compound, space group, system, functional, remark, result
ZrPtGe, F-43m, at 300 K, ML-DFT-r2SCAN, -, isotopically pure κph 16.8 W/m-K
Hf3Mg7Ti3N10, #1, -, ML-DFT-r2SCAN, -, electrical resistivity at 300 K 39.3 uOhm cm
Y/La-doped SiO2 glass (17 cation % Y and 5 cation % La), -, -, an ML model of a learned potential, -, mass per unit volume 2.88 g/cm³
orthorhombic Sr3Sn2O7(100)/InSe(0001) (P63/mmc) interface, -, -, ML-r2SCAN+rVV10 with HSE06 band edges, -, valence band offset (Sr3Sn2O7 relative to InSe) -0.03 eV
AcNb3Fe3MoP2O20, #147, -, ML-r2SCAN+U and HSE06, -, electronic contribution to the dielectric constant 4.33
junction between Al0.375Ga0.625As0.5625Sb0.4375 and In0.1875Ga0.8125As0.75P0.25 on In0.875Al0.125P(001), -, -, ML-HSE06 + SOC, this method failed a lab check, valence band offset (Al0.375Ga0.625As0.5625Sb0.4375 relative to In0.1875Ga0.8125As0.75P0.25) 0.19 eV
Pm-3m MgAg(110) on C2/c CaAl4O7(100), -, -, ML-r2SCAN+rVV10 with HSE06 band edges, this method failed a lab check, Schottky barrier to the conduction band 1.21 eV
tetragonal WO3(001)/tetragonal CuInS2(101) interface, -, -, ML-r2SCAN+rVV10 with HSE06 band edges, -, valence band offset (WO3 relative to CuInS2) -1.79 eV
Sc15Ta3TiPd12Cl3, C2, -, ML-DFT-r2SCAN, -, plasma energy 1.82 eV
Si-B-Mg-O glass (cation ratio Si:B:Mg = 57:28:15), -, -, ML-r2SCAN with HSE06's shift, a learned potential made the glass; this method failed a lab check, predicted Tauc bandgap Eg 7.15 eV
rhombohedral NaLuS2(10-14)/chalcopyrite CuAlTe2(110) interface, -, -, ML-r2SCAN+rVV10 with HSE06 band edges, -, valence band offset (NaLuS2 relative to CuAlTe2) -1.77 eV
KLi3Al5SbSe10, C2/m, -, ML-r2SCAN+rVV10, -, mh* 1.53 m₀
junction between CdSe and CdSe0.8125S0.1875 on ZnTe(110), -, -, ML-HSE06 + SOC, this method failed a lab check, valence band offset (CdSe relative to CdS0.1875Se0.8125) 0.08 eV
LiScAg2, #225, -, ML-DFT-r2SCAN, -, shear elastic modulus 22.8 GPa
"P63/mmc Sr(10-11) on Fm-3m Li2Te(110), fit 3", -, -, ML-r2SCAN+rVV10 with HSE06 band edges, this method failed a lab check, Schottky barrier to the conduction band 0.53 eV
BaB10PH9O7, #9, -, ML-r2SCAN+rVV10, -, mh* 6.1 m₀